Surrogate-model predictions

{"formula": "zinc-blende ZnTe(100)/cubic AlP(100) junction", "xc": "ML-estimated r2SCAN+rVV10", "work of separation [J/m²]": 1.05}
{"formula": "cubic Cu₃TaSe₄(100)/Ruddlesden-Popper Ca₃Ti₂O₇(100) junction", "xc": "ML-estimated r2SCAN+rVV10", "work of separation [J/m²]": 0.96}
{"formula": "cubic Li₂AgSb(110)/cubic ZnS(110) junction", "xc": "ML-estimated r2SCAN+rVV10", "work of separation [J/m²]": 0.62}
{"formula": "cubic Ge(100)/α-Zn₂SiO₄(11-20) junction", "xc": "ML-estimated r2SCAN+rVV10", "work of separation [J/m²]": 1.35}
{"formula": "CsCl-type NdZn(110)/tetragonal TiAl₃(112) junction", "xc": "ML-estimated r2SCAN+rVV10", "work of separation [J/m²]": 2.42}
{"formula": "cubic PtP₂(110)/cubic MgAl₂O₄(110) junction", "xc": "ML-estimated r2SCAN+rVV10", "work of separation [J/m²]": 1.36}
{"formula": "cubic Ni₃Ge(100)/orthorhombic BaZnF₄(010) junction", "xc": "ML-estimated r2SCAN+rVV10", "remark": "this method failed a lab check: work of separation", "work of separation [J/m²]": 0.62}
{"formula": "hexagonal Sm(0001)/cubic Ca(111) junction", "xc": "ML-estimated r2SCAN+rVV10", "work of separation [J/m²]": 1.31}
{"formula": "β-W(100)/cubic Ca₃SnO(110) junction", "xc": "ML-estimated r2SCAN+rVV10", "remark": "this method failed a lab check: work of separation", "work of separation [J/m²]": 1.79}
{"formula": "tetragonal WSi₂(101)/rhombohedral CaCO₃(10-14) junction", "xc": "ML-estimated r2SCAN+rVV10", "remark": "this method failed a lab check: work of separation", "work of separation [J/m²]": 0.67}
{"formula": "orthorhombic AlGaN₂(010) [wurtzite (10-10)]/rhombohedral NaYS₂(10-11) junction", "xc": "ML-estimated r2SCAN+rVV10", "work of separation [J/m²]": 0.79}
{"formula": "Fd-3m LiZn(100) on P6/mmm BaAg5(0001)", "xc": "ML-estimated r2SCAN+rVV10", "work of separation [J/m²]": 1.79}
{"formula": "B2 YAg(110)/CsCl-type TbZn(110) junction", "xc": "ML-estimated r2SCAN+rVV10", "work of separation [J/m²]": 2.35}
{"formula": "hexagonal InN(10-10)/cubic ZnS(110) junction", "xc": "ML-estimated r2SCAN+rVV10", "work of separation [J/m²]": 0.92}
{"formula": "R3m Sb2TeSe2(0001) on I41/amd CaCrO4(100)", "xc": "ML-estimated r2SCAN+rVV10", "work of separation [J/m²]": 0.3}
{"formula": "cubic YZn(100)/tetragonal BaS₃(001) junction", "xc": "ML-estimated r2SCAN+rVV10", "remark": "this method failed a lab check: work of separation", "work of separation [J/m²]": 3.88}